Within ML-r²SCAN, the (111) As1 Bi1 Ir3 O41 Tm18 surface [C2/c] (from the bulk band edges) (remark: 4f levels left out) is found to have an ionization energy of 5.44 eV. The (010) surface of PdMnF4 [Cmc21] (from the bulk band edges) was studied in ML-r2SCAN+U, where its ionization energy equals 6.84 eV. Within ML-r²SCAN, the (11-1) N1 O6 Rh1 Y2 surface [P21/c] (from the bulk band edges) is found to have an ionization energy of 5.07 eV. Within ML-HSE06, the (100) Mo3 O10 Ra1 surface [P21/c] (from the bulk band edges) is found to have an ionization energy of 8.32 eV. the (101) Cr1 Li4 O5 surface [C2/c] (from the bulk band edges) was studied in ML-r²SCAN, where its ionization energy equals 5.91 eV. the (001) O4 Rh1 Ta1 surface [P2/c] (from the bulk band edges) was studied in ML-r²SCAN, where its ionization energy equals 6.05 eV. Within ML-HSE06, the (1-10) O6 Tl1 Y3 surface [P-1] (from the bulk band edges) is found to have an ionization energy of 6.74 eV. Within ML-r²SCAN, the (100) Hg2 S3 Zn1 surface [Cmc21] (from the bulk band edges) is found to have an ionization energy of 5.84 eV. Within ML-HSE06, the (001) O8 Sc1 Th2 V1 surface [P21/c] (from the bulk band edges) is found to have an ionization energy of 7.69 eV. the (112) lithium orthogermanate surface [Cmcm] (from the bulk band edges) was studied in ML-HSE06, where its ionization energy equals 6.94 eV. Within ML-HSE06, the (010) surface of Dy2ZnGe4O12 [P-1] (from the bulk band edges) (remark: 4f levels left out) is found to have an ionization energy of 8.63 eV. the (101) As1 Sb1 Se8 Tl6 surface [P21/m] (from the bulk band edges) was studied in ML-r2SCAN+rVV10, where its ionization energy equals 4.81 eV. the (101) Al2 N1 Sb1 surface [I-42d] (from the bulk band edges) was studied in ML-HSE06, where its ionization energy equals 5.17 eV. the (001) Ga1 Li1 Mg2 Se4 surface [I-42m] (from the bulk band edges) was studied in ML-r2SCAN+rVV10, where its ionization energy equals 6.79 eV. Within ML-HSE06, the (110) La1 Li2 S2 Sb1 Se2 surface [P2] (from the bulk band edges) is found to have an ionization energy of 5.21 eV. Within ML-HSE06, the (010) Ba6 Bi1 In3 Te12 surface [C2/c] (from the bulk band edges) is found to have an ionization energy of 4.63 eV.